Surrogate-model predictions

- orthorhombic chrome carbide (101) deposited on MAX-phase V2GaC(10-10): surrogate r²SCAN+rVV10 work of separation W_sep 4.64 J/m^2
- NaCl-type ThGe(100) deposited on cubic SrMg(110): surrogate r²SCAN+rVV10 work of separation W_sep 1.36 J/m^2